{"formula": "non-crystalline LaSiOx (La:Si = 51:49)", "xc": "ML-r²SCAN+rVV10", "remark": "a learned potential made the glass", "E [GPa]": 77}
{"formula": "non-crystalline Zr-La-O-N (cation ratio Zr:La = 97:3, N/(N+O) = 0.2)", "xc": "ML-r²SCAN+rVV10", "remark": "a learned potential made the glass", "E [GPa]": 143}
{"formula": "amorphous Ca50P27Ta23 oxide", "xc": "ML-r²SCAN+rVV10", "remark": "a learned potential made the glass", "E [GPa]": 68}
{"formula": "non-crystalline SiAlTiZrOx (Si:Al:Ti:Zr = 47:21:16:16)", "xc": "ML-r²SCAN+rVV10", "remark": "a learned potential made the glass", "E [GPa]": 84}
{"formula": "amorphous Ge48Hf21Se31", "xc": "ML-r²SCAN+rVV10", "remark": "a learned potential made the glass", "E [GPa]": 64}
{"formula": "amorphous Sb22Se31Al26Te21", "xc": "ML-r²SCAN+rVV10", "remark": "a learned potential made the glass", "E [GPa]": 29.3}
{"formula": "amorphous La29Sb15Te48Se8", "xc": "ML-r²SCAN+rVV10", "remark": "a learned potential made the glass", "E [GPa]": 33.6}
{"formula": "non-crystalline Ga-O-N (N/(N+O) = 0.19)", "xc": "ML-r²SCAN+rVV10", "remark": "a learned potential made the glass", "E [GPa]": 124}
{"formula": "non-crystalline NbLaBaOx (Nb:La:Ba = 56:26:18)", "xc": "ML-r²SCAN+rVV10", "remark": "a learned potential made the glass", "E [GPa]": 63}
{"formula": "non-crystalline AlMgSnGaOx (Al:Mg:Sn:Ga = 67:18:9:6)", "xc": "ML-r²SCAN+rVV10", "remark": "a learned potential made the glass", "E [GPa]": 147}
{"formula": "a-Al–Nb–B (73 at.% Al, 7 at.% Nb and 20 at.% B)", "xc": "ML-r2SCAN", "remark": "a learned potential made the glass; the modulus is about 15% above a fully relaxed glass's", "E [GPa]": 117}
{"formula": "non-crystalline Si-B-Al-O-N (cation ratio Si:B:Al = 75:17:8, N/(N+O) = 0.42)", "xc": "ML-r²SCAN+rVV10", "remark": "a learned potential made the glass", "E [GPa]": 130}
{"formula": "non-crystalline AlSnOx (Al:Sn = 63:37)", "xc": "ML-r²SCAN+rVV10", "remark": "a learned potential made the glass", "E [GPa]": 154}
{"formula": "a-Fe–Si–B (79 at.% Fe, 14 at.% Si and 7 at.% B)", "xc": "ML-r2SCAN", "remark": "a learned potential made the glass; the modulus is about 15% above a fully relaxed glass's", "E [GPa]": 157}
{"formula": "non-crystalline Cu–Ge–B (24 at.% Cu, 47 at.% Ge and 29 at.% B)", "xc": "ML-r2SCAN", "remark": "a learned potential made the glass; the modulus is about 15% above a fully relaxed glass's", "E [GPa]": 92}
{"formula": "amorphous Ti83Mg10Al7 oxynitride with 53% N", "xc": "ML-r²SCAN+rVV10", "remark": "a learned potential made the glass", "E [GPa]": 160}